Estimates, from a fitted model

# ML-estimated shear modulus G [gigapascals]
Ti<sub>0.2</sub>Nb<sub>0.8</sub>C<sub>0.87</sub> is 180
Mn<sub>3</sub>Tl<sub>2</sub>(SiO<sub>4</sub>)<sub>3</sub> is 34
MgSiNb<sub>6</sub>C<sub>4</sub> is 130
Na<sub>2</sub>Ca<sub>2</sub>MgB<sub>2</sub>H<sub>14</sub> is 24
BaSi<sub>2</sub>F<sub>10</sub> is 18